Predictions of a model fitted to DFT for possibly hypothetical materials (not first-principles results)

Calculations on BaHf2TiSn2Mo3O18 in Pm with ML-r2SCAN+U yield a Debye temp. (from avg. phonon frequency) of 676 K.
Calculations on Ba3YP2O9 in P63/mmc with ML-DFT (r2SCAN) yield a Debye temp. (from avg. phonon frequency) of 717 K.
With ML-r2SCAN+U+rVV10, we obtain for Ga2NiMo3O13 in P42/mnm a Debye temp. (from avg. phonon frequency) of 757 K.
With ML-DFT (r2SCAN), we obtain for C8H6Br2CuN2 in C2/m a Debye temp. (from avg. phonon frequency) of 1942 K.
Calculations on Ni2CoSbO6 in P21/c with ML-r2SCAN+U yield a Debye temp. (from avg. phonon frequency) of 718 K.
Calculations on Hf6H6BrIrO2 in Cmm2 with ML-r2SCAN+rVV10 yield a Debye temp. (from avg. phonon frequency) of 1016 K.
Calculations on ZnTaS3F in P-1 with ML-DFT (r2SCAN) yield a Debye temp. (from avg. phonon frequency) of 435 K.
With ML-DFT (r2SCAN), we obtain for Sb2RuO4S in Pbcm a Debye temp. (from avg. phonon frequency) of 605 K.
Calculations on La2SF4 in P42/mnm with ML-DFT (r2SCAN) yield a Debye temp. (from avg. phonon frequency) of 419 K.
Calculations on BaCa2P2 (barium calcium phosphide) in P-3m1 with ML-r2SCAN+rVV10 yield a Debye temp. (from avg. phonon frequency) of 326 K.
With ML-DFT (r2SCAN), we obtain for Yb5Ru2C12 (ytterbium ruthenium carbide) in C2/m a Debye temp. (from avg. phonon frequency) of 886 K.
Calculations on Ca3MnCd2(CO3)6 in P-1 with ML-r2SCAN+U yield a Debye temp. (from avg. phonon frequency) of 1041 K.
With ML-DFT (r2SCAN), we obtain for Fe4PdO7 in Pmn21 a Debye temp. (from avg. phonon frequency) of 684 K.
Calculations on lithium orthotantalate in P2/c with ML-DFT (r2SCAN) yield a Debye temp. (from avg. phonon frequency) of 722 K.
Calculations on C5H9Nb2NaO6 in P-1 with ML-r2SCAN+rVV10 yield a Debye temp. (from avg. phonon frequency) of 1840 K.
With ML-DFT (r2SCAN), we obtain for CdAu2F8 (cadmium gold fluoride) in I422 a Debye temp. (from avg. phonon frequency) of 515 K.
Calculations on Cd4Se3S in Pmn21 with ML-r2SCAN+rVV10 yield a Debye temp. (from avg. phonon frequency) of 263 K.
With ML-r2SCAN+U, we obtain for CoMnSeO6 in P42nm a Debye temp. (from avg. phonon frequency) of 811 K.
With ML-r2SCAN+rVV10, we obtain for Sr2MgBiP in Cmc21 a Debye temp. (from avg. phonon frequency) of 277 K.
With ML-DFT (r2SCAN), we obtain for Cs3KFe8O8 in Imma a Debye temp. (from avg. phonon frequency) of 487 K.
With ML-DFT (r2SCAN), we obtain for B6C in R-3m a Debye temp. (from avg. phonon frequency) of 1406 K.
Calculations on TiGe2O6 in C2/c with ML-DFT (r2SCAN) yield a Debye temp. (from avg. phonon frequency) of 805 K.
With ML-r2SCAN+rVV10, we obtain for HfNH in R-3m a Debye temp. (from avg. phonon frequency) of 1229 K.
Calculations on Be3CdH16N8 in P21/c with ML-DFT (r2SCAN) yield a Debye temp. (from avg. phonon frequency) of 2153 K.
With ML-DFT (r2SCAN), we obtain for gallium phosphate in P3121 a Debye temp. (from avg. phonon frequency) of 974 K.
With ML-DFT (r2SCAN), we obtain for Zr5AgSb3 (zirconium silver antimonide) in P63/mcm a Debye temp. (from avg. phonon frequency) of 277 K.
Calculations on LaGeAsO2 in P-42m with ML-DFT (r2SCAN) yield a Debye temp. (from avg. phonon frequency) of 474 K.
With ML-r2SCAN+rVV10, we obtain for K2Si2Se5 in C2/c a Debye temp. (from avg. phonon frequency) of 335 K.
With ML-r2SCAN+rVV10, we obtain for HgIn4Sb4Se in R3m a Debye temp. (from avg. phonon frequency) of 217 K.
Calculations on Gd3MgAlS7 (gadolinium magnesium aluminum sulfide) in P63 with ML-DFT (r2SCAN) yield a Debye temp. (from avg. phonon frequency) of 410 K.
With ML-DFT (r2SCAN), we obtain for intermetallic Y2Cu2Sn in P4/mbm a Debye temp. (from avg. phonon frequency) of 239 K.
With ML-r2SCAN+rVV10, we obtain for Mg2SSe in I-42d a Debye temp. (from avg. phonon frequency) of 423 K.